Approximate values from a learned model (not simulated directly)

ML-r²SCAN+U predicts that LiMn(PO4)(OH) (space group P-1) has an estimated E_gap of 1.62 eV.
ML-r²SCAN gives the (120) face of Hf₄ScN₄ (space group I4/m, #87) a surface energy per unit area of 1.89 J/m^2.